This document contains no calculations or measurements, only machine-learned estimates of what each named method would give. Some random noise has been added.

For a defect pair in SiGe, ordered as zinc blende (the real alloy is random) with the Al-on-Si substitution next to the Au-on-Ge substitution, the pair binding energy (energy of the isolated neutral defects minus that of the neutral pair) expected from estimated HSE06 is about 0.4 eV.
The entry for the defect in Si (Fd-3m) made by adding interstitial Hf to a vacant site bordered by four P in substitutional positions records the estimated HSE06 capture energy (drop in energy on adding one neutral interstitial to the neutral cluster) as 2.11 eV.
At the estimated HSE06 level, the defect binding energy (pair and separate parts all uncharged, positive means bound) for one Na atom in place of a host Si atom with substitutional F on the Ge site as its nearest neighbour in SiGe (F-43m) is 3.7 eV.
At the estimated HSE06 level, the pair binding energy (energy of the isolated neutral defects minus that of the neutral pair) for a pair of adjacent defects in Si (Fd-3m) comprising one Cl atom in place of a host Si atom and substitutional Ru is about 1.8 eV.
Note that the estimated HSE06 pair binding energy (energy of the isolated neutral defects minus that of the neutral pair) for a pair of adjacent defects in SiGe, ordered as zinc blende (the real alloy is random) comprising one vanadium atom in place of a host Ge atom and C on the Ge sublattice is 0.7 eV.
For Ni at a site normally held by Ge and an extra Zn atom between lattice sites side by side in Ge, the binding energy (drop in energy from two distant neutral defects to one neutral pair) at the estimated HSE06 level of theory is about 1.8 eV.
[estimated HSE06] The binding energy for Fe at a site normally held by Ge paired with the C_Ge substitutional defect at nearest-neighbour distance in germanium (remark: all defects neutral) is 0.86 eV.
